ML-r²SCAN predicts that amorphous MnSiN (atomic ratio Mn:Si:N = 39:38:23, 2.343 g/cm3) (remark: a learned potential made the glass) has a low-frequency dielectric constant of 14.4.
ML-r²SCAN predicts that monoclinic V12CN3 (#5) has a ħω_p of 2.13 eV.
ML-r2SCAN, quasi-harmonic to first order gives monoclinic SrAlSiNi6 (#8) an average linear CTE at 300 K (r2SCAN) of 11.6 ppm/°C.
ML-r²SCAN gives hexagonal TbSF (#194) (remark: without LO-TO splitting) a top zone-centre optical mode of 413 1/cm.